Surrogate-model predictions

4H-SiC, single F atom replacing C adjacent to an extra C atom between lattice sites by estimated HSE06 -> binding energy of the +2 complex 2.88 eV
cubic BN, C_B-Sn_B pair by ML-estimated HSE06 -> energy released by the reaction C_B(-1) + Sn_B(-1) → C_B–Sn_B(-2) 1.54 eV
wurtzite ZnO (P63mc), nearest-neighbour pair of Al on the Zn sublattice and Y on the Zn sublattice by surrogate HSE06 -> binding energy of the pair in charge state +2 -0.42 eV
monoclinic HfO2, one W atom in place of a host Hf atom directly beside interstitial Cu by ML-predicted HSE06 -> binding energy (positive if they attract) (W_Hf(+2) + Cu_i(+2) → W_Hf–Cu_i(+4)) -0.71 eV
zinc-blende GaP, Li_Ga-Te_P complex by surrogate HSE06 -> binding energy (positive if they attract) (Li_Ga(-2) + Te_P(+1) → Li_Ga–Te_P(-1)) 1.2 eV
anatase TiO2, In-on-Ti substitution with N on the O sublattice as its nearest neighbour by surrogate HSE06 -> fixed-charge binding energy (q = -2) -0.11 eV
alpha-quartz SiO<sub>2</sub>, nitrogen interstitial defect paired with a vanadium interstitial defect by surrogate HSE06 -> binding energy (positive if they attract) (N_i(-1) + vanadium_i(+1) → N_i–vanadium_i(0)) 2.61 eV
beta-Ga2O3 (C2/m), nearest-neighbour pair of a single Ga vacancy and interstitial Li by estimated HSE06 -> defect-pair binding energy for v_Ga(-2) + Li_i(+1) → v_Ga–Li_i(-1) 2.42 eV
Hf0.5Zr0.5O2 in hafnia's polar orthorhombic form, with Hf and Zr in alternate (001) planes, Y_Zr-Be_i complex by surrogate HSE06 -> binding energy of the -1 complex 0.19 eV
alpha-quartz GeO2, Hf substituting for Ge and an interstitial Cu atom side by side by surrogate HSE06 -> binding energy of the complex formed via Hf_Ge(0) + Cu_i(-1) → Hf_Ge–Cu_i(-1) 0.62 eV
cuprite (Cu2O), complex of substitutional Cl on the O site and Cl on the O sublattice at nearest-neighbour separation by ML-predicted HSE06 -> binding energy (positive if they attract) (between neutral defects) 0.67 eV
zinc-blende BAs, Si_As-W_B pair by ML-HSE06 -> E_B (neutral) 2.16 eV
2H-WS2, interstitial Cl next to interstitial Ni by estimated HSE06 -> charge-conserving binding energy for Cl_i(0) + Ni_i(0) → Cl_i–Ni_i(0) 0.38 eV
β-Si3N4, complex of Na on the Si site and a P_Si substitution by ML-predicted HSE06 -> reaction energy gain for Na_Si(0) + P_Si(+1) → Na_Si–P_Si(+1) 0.92 eV
zinc-blende GaAs (F-43m), Fe replacing a Ga atom next to Si replacing a Ga atom by surrogate HSE06 -> binding energy in the neutral charge state 1.2 eV
fluorite CaF2, C on F's site next to N on F's site by ML-HSE06 -> binding energy (positive if they attract) (C_F(-1) + N_F(-1) → C_F–N_F(-2)) 1.41 eV
litharge-type SnO, Ge occupying one Sn site with N on the O sublattice as its nearest neighbour by ML-HSE06 -> E_B (neutral) 0.21 eV
α-GaN, F interstitial paired with interstitial O by ML-estimated HSE06 -> fixed-charge binding energy for F_i(0) + O_i(0) → F_i–O_i(0) 1.31 eV
wurtzite AlN (P63mc), K_Al substitutional defect in the first coordination shell of the B-on-Al substitution by estimated HSE06 -> defect-pair binding energy for B_Al(0) + K_Al(-1) → B_Al–K_Al(-1) 1.18 eV
wurtzite BeO, substitutional Cd on the Be sublattice next to S substituting for O by surrogate HSE06 -> binding energy at E_F = the valence band's top -0.02 eV
C-type Y2O3, Ga_Y-Sn_Y pair by ML-HSE06 -> stabilization energy of the pair in Ga_Y(0) + Sn_Y(-1) → Ga_Y–Sn_Y(-1) 0.35 eV
monoclinic ZrO2, Na on Zr's site next to interstitial H by ML-predicted HSE06 -> association energy for Na_Zr(-3) + H_i(-1) → Na_Zr–H_i(-4) -0.26 eV
bixbyite In2O3, Nb_In-Y_In complex by ML-predicted HSE06 -> energy lowering upon pairing, Nb_In(+2) + Y_In(0) → Nb_In–Y_In(+2) 0.13 eV
cubic diamond (C), Be on C's site next to interstitial F by estimated HSE06 -> binding energy in the neutral charge state 3.58 eV
zircon, ZrSiO4, Fe in place of one Si atom beside Fe replacing a Si atom by estimated HSE06 -> binding energy when E_F lies at mid-gap -0.05 eV
In0.5Ga0.5As, with In and Ga in alternate (001) planes (the real alloy is mostly random), interstitial F atom next to a single H interstitial by estimated HSE06 -> pair binding energy at total charge 0 0.77 eV
diamond-cubic Ge, S on Ge's site next to interstitial Li by estimated HSE06 -> binding energy (positive if they attract) (S_Ge(0) + Li_i(+1) + 2 e⁻ → S_Ge–Li_i(-1)) 0.65 eV
bixbyite Sc2O3, complex of substitutional Si on the Sc site and the C interstitial at nearest-neighbour separation by estimated HSE06 -> binding energy for E_F pinned at the conduction band's bottom 1.34 eV
zinc-blende InP, complex of an extra Co atom between lattice sites and one Ge atom in place of a host In atom at nearest-neighbour separation by ML-estimated HSE06 -> binding energy (positive if they attract) (between neutral defects) -0.3 eV
ZnTe (F-43m), complex of a vacancy left by a missing Zn atom and Ag on the Zn sublattice at nearest-neighbour separation by surrogate HSE06 -> binding energy evaluated at the conduction band's bottom -0.51 eV
tetragonal SrTiO3, 1NN complex of Al substituting for Sr with Mo occupying one Ti site by ML-predicted HSE06 -> complex binding energy for total charge +3 0.09 eV
θ-Al2O3, nearest-neighbor pair of a N atom at an interstitial site and W in place of one Al atom by ML-HSE06 -> binding energy (positive if they attract) (between neutral defects) 2.96 eV